Values estimated by a neural network for materials that may not exist (not first-principles results):

We ran ML-DFT (r2SCAN) on the (11-20) face of rhombohedral Al$_9$Bi$_2$Sb$_9$ (aluminum bismuth antimonide) (R3m) (from the bulk band edges) and found that its ionization potential is 4.69 eV.
When the (100) face of monoclinic Ba$_2$MnO$_3$ (barium manganese oxide) (C2/c) (from the bulk band edges) is calculated with ML-DFT (r2SCAN), the ionization potential is 2.49 eV.